tetragonal B2BaC2 [P4/mbm]
functional: ML-DFT-PBEsol
resistivity ρ at 300 K: 37 micro-ohm cm

tetragonal B3CoFe3 [I4_1/amd]
functional: ML-DFT-PBEsol
resistivity ρ at 300 K: 35 micro-ohm cm